Please note that all values here are machine-learned estimates of the indicated method's results, not actual calculations or measurements. Some random noise has been added.

In the ML-estimated HSE description of the Cr–As complex (Crᵢ–As_In) in bixbyite diindium trioxide (Ia3̄, #206), the binding energy of the complex (positive = bound) for neutral pair from neutral constituents is 1.5 eV.
Evaluating the complex binding energy (positive means attraction) for neutral pair from neutral constituents for the Na_{i}–Ru_{Sc} pair in C-type scandium sesquioxide with ML-estimated HSE gives 1.3 eV.
The table lists the ML-estimated r2SCAN+rVV10 impurity-modified work of separation for Pt(001) on RuO2(100) (rutile structure) with H at a coverage of 0.45 ML trapped beneath the film (remark: this method has passed no lab check, and failed one on pairs that react) as 1.6 J/m^2.
Within the ML-estimated HSE approximation, the binding energy (positive if they attract) (between neutral defects) for F on O's site next to Li on La's site in hexagonal La2O3 (P-3m1) takes the value about 4.38 eV.
The relaxed separation work (lower of the values for leaving the impurity on the film or on the substrate) obtained with ML-estimated r2SCAN+rVV10 for Pt(001) on NaTaO3(120) (orthorhombic perovskite structure) with 0.45 ML of H trapped beneath the film (remark: this method failed a lab check: a work of adhesion's change between two substrates) is 0.6 J/m^2.
[ML-estimated r²SCAN] The relaxed work of separation for the NiAl(110)/Ti2N(110) (anti-rutile structure) boundary decorated with 7.9 F atoms per square nanometre (remark: not checked against measurements) is about 0.3 J/m^2.
For the Zr_i-Y_Ge complex in diamond-cubic germanium (Fd-3m, no. 227), we find the ML-estimated HSE binding energy (positive if they attract) (between neutral defects) to be 1.4 eV.
ML-estimated HSE | Ba on Ge's site next to interstitial Nb in zinc-blende SiGe (F-43m, an ordered alloy) | binding energy (positive if they attract) (between neutral defects) | 2.5 eV
ML-estimated HSE puts the E_bind for neutral defects (isolated defects minus complex) for Sr on Ge's site next to interstitial Zn in diamond-cubic Ge (Fd-3m) at 2.8 eV.
In this work, the relaxed interfacial work of separation for Re(0001) on ZrO2(-111) (baddeleyite structure) with C at 9.8 atoms per nm² trapped beneath the film (remark: this method failed a lab check: a work of adhesion's change between two substrates) at the ML-estimated r2SCAN+rVV10 level is 1.2 J/m^2.
Modelling the Rh(111)/LaAlO3(10-14) (rhombohedral perovskite structure) interface after the addition of 4.1e14 atoms/cm² of C (remark: not checked against measurements) with ML-estimated r²SCAN, one finds that the work of separation (relaxed, with the impurity staying on whichever surface gives the lower energy) is 1.25 J/m^2.
For Cu(111) in contact with ZnTiO3(0001) (ilmenite structure) across an interface containing O at an areal density of 10.5 nm^-2 (remark: this method failed a lab check: a work of adhesion's change between two substrates), ML-estimated r2SCAN+rVV10 gives the relaxed work of separation (impurity left on the energetically preferred surface) as 0.5 J/m^2.
